Estimates from a network trained on simulations for known or invented materials

When triclinic Ga$_{18}$Y$_{5}$Ca$_{6}$CoO$_{6}$S$_{36}$ [P1, no. 1] is calculated with ML-HSE06, the predicted band gap is 1.93 eV.
We ran ML-HSE06 on triclinic Cu$_{5}$P$_{8}$H$_{10}$O$_{6}$F$_{7}$ [P1, no. 1] and found that its predicted band gap is 3.39 eV.